{"formula": "Y4MgCu5", "sg": "P4/mmm", "case": "(001) surface", "xc": "ML-RPBE", "RPBE ΔE_ads(*H) [eV]": -0.50}